# Properties predicted by machine learning for materials that may not exist (not simulated directly)

Ba4Sc2Ge2O11 (space group P2/c) by ML-HSE06 -> estimated E_gap 5.36 eV
K3Ag3PdBr11 (space group F-43m) by ML-HSE06 -> estimated E_gap 0.00 eV
SiAs2O6 (space group P-31m) by an ML model of an optimally tuned hybrid with spin-orbit coupling -> estimated E_gap 4.66 eV
Na2InAlSn4 (space group Cc) by ML-HSE06 -> estimated E_gap 0.71 eV
Dy2BeS4 (space group Pnma) by ML-HSE06 (remark: 4f levels left out) -> estimated E_gap 3.23 eV
Li3Al2VO6 (space group C2/m) by ML-HSE06 -> estimated E_gap 3.14 eV
Rb3NaCr2O8 (space group P-3m1) by ML-HSE06 -> estimated E_gap 4.53 eV
Tl12GeO20 (space group I-4) by ML-HSE06 -> estimated E_gap 0.35 eV
LuSnTaO6 (space group P2_1/c) by ML-PBE0 -> estimated E_gap 6.06 eV
C17H13IO4 (space group Pmc2_1) by ML-HSE06 -> estimated E_gap 3.51 eV
NdScAl2O6 (space group Pbcn) by ML-HSE06 (remark: 4f levels left out) -> estimated E_gap 6.38 eV
InGaBiN3 (space group P6_1) by ML-HSE06 -> estimated E_gap 2.10 eV
Ac2AlNbO7 (space group Imma) by ML-HSE06 -> estimated E_gap 4.05 eV
thallium(I) telluride (space group Fm-3m) by ML-HSE06 -> estimated E_gap 0.38 eV
Al2HfVO6 (space group P1) by ML-HSE06 -> estimated E_gap 3.01 eV
NaLiCa(BH4)4 (space group Aea2) by ML-HSE06 -> estimated E_gap 7.32 eV